# Properties predicted by machine learning for materials that may not exist (not simulated directly)

ML-r2SCAN run on Pt2Ge contact to GaN(0001) finished: interfacial energy = 0.99 J m⁻²
ML-r2SCAN run on AuIn2 contact to CdTe(110) finished: interfacial energy = 0.52 J m⁻²
ML-r2SCAN run on TiRe on Ge(111) finished: interfacial energy = 0.45 J m⁻²
ML-r2SCAN run on Zr2Rh contact to AlAs(001) finished: interfacial energy = 0.05 J m⁻²
ML-r2SCAN run on Tb on ZnO(0001) finished: interfacial energy = -7.10 J m⁻²
ML-r2SCAN run on Ta5As4 contact to InGaAs2(001) finished: interfacial energy = 1.01 J m⁻²
ML-r2SCAN run on YPt2 contact to diamond(111) finished: interfacial energy = 3.65 J m⁻²
ML-r2SCAN run on TiB2 contact to ZnS(110) finished: interfacial energy = 1.69 J m⁻²
ML-r2SCAN run on Co contact to AlN(000-1) finished: interfacial energy = 3.29 J m⁻²
ML-r2SCAN run on HfW2 contact to BAs(110) finished: interfacial energy = 0.81 J m⁻²
ML-r2SCAN run on ZrTe3 contact to ZnO(10-10) finished: interfacial energy = 0.05 J m⁻²
ML-r2SCAN run on HfRh3 contact to AlGaAs2(110) finished: interfacial energy = 0.33 J m⁻²